| formula | symmetry | method | compression modulus [GPa] |
|---|---|---|---|
| Cu3Pd13S7 | R3m | ML-PBEsol | 146 |
| monoclinic BaInMnAlO6 | Pm, monoclinic | ML-r2SCAN+rVV10 | 141 |